Estimated by a model fitted to DFT

4H-SiC in P6$_3$mc, Sb–C complex ($\mathrm{Sb_{C}}$–$\mathrm{C_{i}}$) by ML-estimated hybrid DFT (HSE06) → E$_{bind}$ for E$_F$ = E$_v$ + E$_g$/2 (isolated defects minus complex) 0.39 eV